- BeGa2O4 [P4122]: ML-DFT (r2SCAN) mean phonon frequency 455 cm^-1
- RbPb2F5 [Imma]: ML-DFT (r2SCAN) mean phonon frequency 154 cm^-1
- Cs3Sr2UTe6 [C2/m]: ML-r2SCAN+rVV10 mean phonon frequency 83 cm^-1
- Na3Ta3Zn2Te10O [C2/c]: ML-DFT (r2SCAN) mean phonon frequency 136 cm^-1
- NaBiO2 [C2/c]: ML-r2SCAN+rVV10 mean phonon frequency 243 cm^-1
- YbTiCd2Ru [R-3m]: ML-DFT (r2SCAN) mean phonon frequency 127 cm^-1
- Ca2PO4 [I4/mmm]: ML-r2SCAN+U mean phonon frequency 388 cm^-1
- NaNH2 [P21/m]: ML-r2SCAN+rVV10 mean phonon frequency 901 cm^-1
- AuC3N2H6S [P-1]: ML-r2SCAN+rVV10 mean phonon frequency 1095 cm^-1
- Li4CoCrO6 [C2]: ML-r2SCAN+U mean phonon frequency 415 cm^-1
- Eu2Zn2La2O [P63/mmc]: ML-r2SCAN+rVV10 mean phonon frequency 123 cm^-1
- Ba2OS [P-3c1]: ML-r2SCAN+rVV10 mean phonon frequency 150 cm^-1